These notes report only estimates from a machine-learned model of what the named methods would give, not calculations or measurements. Some random noise has been added.

ML-r2SCAN predicts the best-site segregation energy (interface minus semiconductor interior) for Zr at an interstitial site at the interface that Si(001) forms with Nb3Pt (remark: an idealized interface) to be -3.0 eV.
Applied to interstitial Ta at the Si(111) face beneath a layer of PdCu3 (relaxed from COD 5910109) (remark: an idealized interface), ML-r2SCAN gives the segregation energy (minimum dopant energy over interface sites minus its energy within the semiconductor) as about -1.9 eV.
According to ML-r2SCAN, the segregation energy per atom (most stable interface position minus a position inside the semiconductor) for interstitial Cu at the interface of SiGe(001) with an overlayer of amorphous SrO (remark: an idealized interface; a learned potential made the glass) equals -0.57 eV.
The segregation energy (energy change on moving the dopant from inside the semiconductor to its most stable interface site) that ML-r2SCAN assigns to interstitial Sc at the ZrGe/Si(111) interface (remark: an idealized interface) is -1.4 eV.
For interstitial H at the Si(001) face beneath a layer of BaSi6 (remark: an idealized interface), we find the ML-r2SCAN interfacial dopant segregation energy to be -1.4 eV.
The energy of segregation (dopant at the optimal interface site minus dopant in the semiconductor) obtained with ML-r2SCAN for the amorphous Zr0.7La0.3O1.85/Si(001) interface with the Se-on-Si substitution (remark: an idealized interface; a learned potential made the glass) is -0.7 eV.
With the ML-r2SCAN functional, the interface segregation energy (lowest-energy interface site minus semiconductor bulk site) for one Cl atom in an interstitial position at the Al/Ge(111) interface (remark: an idealized interface) works out to about -2.5 eV.
As for one Cl atom in an interstitial position located at the Si(001)/VGe2 (CrSi2 type) boundary (remark: an idealized interface), the best-site segregation energy (interface minus semiconductor interior) with ML-r2SCAN comes out at -3.96 eV.
Method: ML-r2SCAN; property: interface segregation energy (lowest-energy interface site minus semiconductor bulk site); structure: the Ni interstitial sitting between the Sc3Si5 film and the Si(001) surface (remark: an idealized interface); value: about -2.1 eV.
Using ML-r2SCAN, we find that the segregation energy (energy change on moving the dopant from inside the semiconductor to its most stable interface site) for Al at a site normally held by Si at the Si(001) face beneath a layer of Mo3Ge (remark: an idealized interface) is -1.5 eV.
Applied to the C_Si substitutional defect at the boundary between Si(110) and a film of HfGa3 (remark: an idealized interface), ML-r2SCAN gives the solute segregation energy (energy with the dopant at its preferred interface site less that with it in the semiconductor) as -0.88 eV.
For the Sb-on-Si substitution at the buried interface of CaBi2-covered Si(001) (remark: an idealized interface), the bulk-to-interface segregation energy at the ML-r2SCAN level of theory is -1.91 eV.
Note that the ML-r2SCAN segregation energy (energy change on moving the dopant from inside the semiconductor to its most stable interface site) for Al at a site normally held by Si at the buried interface of Hf-covered Si(001) (remark: an idealized interface) is -1.5 eV.
Based on ML-r2SCAN, the best-site segregation energy for an interface between TiB (relaxed from COD 9008946) and Si(110) containing the Pt_i defect (remark: an idealized interface) is estimated at -2.20 eV.
The value we adopt for the ML-r2SCAN interfacial dopant segregation energy of the Mo3Si/Si(111) heterointerface hosting the F_i defect (remark: an idealized interface) is -1.1 eV.
In the case of an interface between La (fcc) and Ge(111) containing an interstitial Mo atom (remark: an idealized interface), the segregation energy per atom (most stable interface position minus a position inside the semiconductor) from ML-r2SCAN is about -3.6 eV.
